According to ML-HSE06 hybrid DFT, monoclinic Ba2CaGeO6 (P21/c, No. 14) has a birefringence magnitude of 0.036.
According to ML-r2SCAN+rVV10 with HSE06 band edges, P63/mmc Zr(0001) on P21/c LaTaO4(001), fit 2 (remark: this method failed a lab check) has a Φ_Bp of 4.48 eV.
According to ML-r2SCAN+rVV10, orthorhombic Ag2O(SeO3)2 (Pba2, No. 32) (T/K = 300) has an ω at 50% κ_ph accumulation of 34.6 cm⁻¹.
At the ML-r2SCAN meta-GGA level, monoclinic BaTh(PO4)2 (C2/c, No. 15) shows a formation energy per atom including spin-orbit coupling of -3.19 eV per atom.
At the ML-r2SCAN with HSE06 band edges level, a Ni2B contact on F-terminated diamond(111) (remark: this method failed a lab check) shows a Φ_Bp of 4.35 eV.
According to ML-r2SCAN meta-GGA, Dy4MnAgZn2 (R-3m) has a reflectance (λ = 550 nm) of 44.3 %.
According to ML-HSE06 hybrid DFT, triclinic Y2Ge(SO4)2(TeO3)2 (P-1, No. 2) has an electronic polarizability volume of 28.3 Å³ per formula unit.
According to ML-r2SCAN meta-GGA, Hf3Pd4Sb4 (I-42m) has a C33 of 167 GPa.